A fitted model's guesses for known or invented materials (not first-principles results).

| Compound | Functional | Result |
|---|---|---|
| cubic copper(I) iodide (100)/orthorhombic YCuS2 (100) heterojunction | ML-r²SCAN+rVV10 with HSE06 band edges | Ev(CuI) - Ev(YCuS2) 1.11 eV |
| silver (110)–1L-α-In2Se3 (tetrahedral indium down) interface | ML-r²SCAN+rVV10 | rigid work of separation 0.60 J m⁻² |